Machine-learning estimates, not calculations

ML-estimated HSE06 hybrid DFT gives interstitial Li next to interstitial N in monoclinic HfO2 in P21/c a binding energy (positive if they attract) (Li_i(+1) + N_i(+1) → Li_i–N_i(+2)) of 0.04 eV.